Machine-learning estimates, not calculations

P6/mmm YbSi2(10-11) on Pbam Ru5Si3(010) was studied in estimated r2SCAN+rVV10, where its separation work equals 3.61 J/m^2.

Within estimated r2SCAN+rVV10, P43212 ZnP2(001) on P4/nmm Ba2OTe(001) is found to have a separation work of 0.67 J/m^2.

Within estimated r2SCAN+rVV10, TaO2 (101) with a Pt (111) overlayer is found to have a separation work of 3.7 J/m^2.

a Pt (001)/HfO2 (110) (polar orthorhombic hafnia structure) stack was studied in estimated r2SCAN+rVV10 (remark: this method failed a lab check: a work of adhesion's change between two substrates), where its ideal work of separation (W_sep) equals 1.79 J/m^2.